Properties predicted by machine learning for known or invented materials

With ML-DFT (r2SCAN), we obtain for Cu2MgGeSe4 (Pmn21) (T = 300 K) a lattice thermal conductivity without isotope scattering of 4.0 W/mK.
With ML-DFT (r2SCAN), we obtain for BaZrSi3O9 (P-6c2) (T = 300 K) a lattice thermal conductivity without isotope scattering of 2.71 W/mK.
Calculations on GeP2N4 (Pna21) (at 300 K) with ML-DFT (r2SCAN) yield a lattice thermal conductivity without isotope scattering of 18.9 W/mK.
Calculations on Sr3SiO (Pnma) with ML-DFT (r2SCAN) yield a direction-averaged phonon thermal conductivity of the isotopically pure crystal at 300 K from the Boltzmann transport equation with r2SCAN of 2.42 W/mK.
Calculations on Ag2CdSnSe4 (I-4) with ML-DFT (r2SCAN) yield a direction-averaged phonon thermal conductivity of the isotopically pure crystal at 300 K from the Boltzmann transport equation with r2SCAN of 0.53 W/mK.
Calculations on Pd3ZrO8 (Pm) (temperature: 300) with ML-DFT (r2SCAN) yield a direction-averaged phonon thermal conductivity of the isotopically pure crystal at 300 K from the Boltzmann transport equation with r2SCAN of 22.1 W/mK.
With ML-DFT (r2SCAN), we obtain for Cu2CdGeS4 (I-42m) (T = 300 K) a lattice thermal conductivity without isotope scattering of 5.1 W/mK.
With ML-r²SCAN+U, we obtain for BaMgP2O7 (P-1) (at 300 K) a lattice thermal conductivity without isotope scattering of 1.72 W/mK.
Calculations on Cs3KTlNiTe4 (Cmcm) (T = 300 K) with ML-DFT (r2SCAN) yield a lattice thermal conductivity without isotope scattering of 0.35 W/mK.
With ML-DFT (r2SCAN), we obtain for Fr3Ag2F9 (R3) (temperature: 300) a direction-averaged phonon thermal conductivity of the isotopically pure crystal at 300 K from the Boltzmann transport equation with r2SCAN of 0.54 W/mK.
Calculations on FeCu2MoO5 (Pm) (T = 300 K) with ML-DFT (r2SCAN) yield a lattice thermal conductivity without isotope scattering of 4.2 W/mK.
Calculations on NaYZnWO6 (P21) (T = 300 K) with ML-DFT (r2SCAN) yield a lattice thermal conductivity without isotope scattering of 3.04 W/mK.